Mg4NiO5 in C2/m (at 300 K) was studied in ML-r2SCAN+U, where its frequency below which phonons contribute 50% of κL equals 109 cm⁻¹.
SrSnSi2O6 in P212121 (at 300 K) was studied in ML-r²SCAN, where its frequency below which phonons contribute 50% of κL equals 46 cm⁻¹.
triclinic BaAl₂SnS₆ in P1 (at 300 K) was studied in ML-r²SCAN, where its frequency below which phonons contribute 50% of κL equals 35 cm⁻¹.
BiP3S6 in R3m (at 300 K) was studied in ML-r2SCAN+rVV10, where its frequency below which phonons contribute 50% of κL equals 36 cm⁻¹.
Within ML-r²SCAN, monoclinic C₈H₁₄O₅ in P2₁ (at 300 K) is found to have a frequency below which phonons contribute 50% of κL of 45 cm⁻¹.
cubic Rb₂CuU₃O₁₁ in P2₁3 (at 300 K) was studied in ML-r2SCAN+U, where its frequency below which phonons contribute 50% of κL equals 38 cm⁻¹.
monoclinic Sc₄Ga₃NiSe₄O₄ in Cc (at 300 K) was studied in ML-r²SCAN, where its frequency below which phonons contribute 50% of κL equals 49 cm⁻¹.
Within ML-r2SCAN+rVV10, Ca2GdI7 in P21/c (at 300 K) is found to have a frequency below which phonons contribute 50% of κL of 19 cm⁻¹.
Within ML-r²SCAN, triclinic NdGd₃S₂O₄ in P1̄ (at 300 K) is found to have a frequency below which phonons contribute 50% of κL of 48 cm⁻¹.
Within ML-r²SCAN, tetragonal ThGeO₄ (thorium orthogermanate) in I4₁/amd (at 300 K) is found to have a frequency below which phonons contribute 50% of κL of 59 cm⁻¹.
Within ML-r²SCAN, trigonal CdPtF₆ in P3̄1c (at 300 K) is found to have a frequency below which phonons contribute 50% of κL of 36 cm⁻¹.
orthorhombic Mn₃Bi₄Te₆ in Pnma (at 300 K) was studied in ML-r²SCAN, where its frequency below which phonons contribute 50% of κL equals 22 cm⁻¹.
Mg4TaV2Se8O3 in P-1 (at 300 K) was studied in ML-r²SCAN, where its frequency below which phonons contribute 50% of κL equals 38 cm⁻¹.
orthorhombic SnB₄S₇ in Pmn2₁ (at 300 K) was studied in ML-r2SCAN+rVV10, where its frequency below which phonons contribute 50% of κL equals 72 cm⁻¹.
hexagonal RbSnP in P6₃mc (at 300 K) was studied in ML-r2SCAN+rVV10, where its frequency below which phonons contribute 50% of κL equals 49 cm⁻¹.
Within ML-r²SCAN, monoclinic AgHfO(VO₄) in C2/c (at 300 K) is found to have a frequency below which phonons contribute 50% of κL of 90 cm⁻¹.
cubic sodium tetrathiophosphate (at 300 K) was studied in ML-r²SCAN, where its frequency below which phonons contribute 50% of κL equals 55 cm⁻¹.
orthorhombic PbSb₂S₄ in Pnma (at 300 K) was studied in ML-r²SCAN, where its frequency below which phonons contribute 50% of κL equals 28 cm⁻¹.
monoclinic ordered In₀.₇₅Sc₀.₂₅N in Cm (at 300 K) was studied in ML-r²SCAN, where its frequency below which phonons contribute 50% of κL equals 70 cm⁻¹.
Within ML-r2SCAN+rVV10, K2GeP2S6 in P-3 (at 300 K) is found to have a frequency below which phonons contribute 50% of κL of 44 cm⁻¹.
Within ML-r2SCAN+rVV10, hexagonal Sr₃AlP₃ in P6₃/m (at 300 K) is found to have a frequency below which phonons contribute 50% of κL of 41 cm⁻¹.
cubic Ba₄TeO₇ in F4̄3m (at 300 K) was studied in ML-r²SCAN, where its frequency below which phonons contribute 50% of κL equals 48 cm⁻¹.
orthorhombic ordered SnTe₀.₅S₀.₅ in Pmn2₁ (at 300 K) was studied in ML-r2SCAN+rVV10, where its frequency below which phonons contribute 50% of κL equals 38 cm⁻¹.
orthorhombic Na₃₅Hf₃Sc₇Se₂₈O₇ in Immm (at 300 K) was studied in ML-r²SCAN, where its frequency below which phonons contribute 50% of κL equals 34 cm⁻¹.
Within ML-r2SCAN+U, triclinic Mn₄Nb₂O₉ in P1 (at 300 K) is found to have a frequency below which phonons contribute 50% of κL of 57 cm⁻¹.
Within ML-r²SCAN, tetragonal Ba₂₆TmO₂₆N in I4mm (at 300 K) is found to have a frequency below which phonons contribute 50% of κL of 38 cm⁻¹.
rhombohedral Sr₄N₂HCl in R3̄m (at 300 K) was studied in ML-r²SCAN, where its frequency below which phonons contribute 50% of κL equals 64 cm⁻¹.
monoclinic SrCaMgTeO₆ in Pc (at 300 K) was studied in ML-r2SCAN+rVV10, where its frequency below which phonons contribute 50% of κL equals 61 cm⁻¹.
Within ML-r²SCAN, cubic Ba₂AcAsO₆ in Fm3̄m (at 300 K) is found to have a frequency below which phonons contribute 50% of κL of 85 cm⁻¹.
Within ML-r²SCAN, rhombohedral Sr₆CaHf(BO₃)₆ in R3̄ (at 300 K) is found to have a frequency below which phonons contribute 50% of κL of 48 cm⁻¹.
Within ML-r2SCAN+rVV10, SrLaCuSe3 in Cmcm (at 300 K) is found to have a frequency below which phonons contribute 50% of κL of 42 cm⁻¹.
Within ML-r²SCAN, Ba2La2O5 in Ima2 (at 300 K) is found to have a frequency below which phonons contribute 50% of κL of 37 cm⁻¹.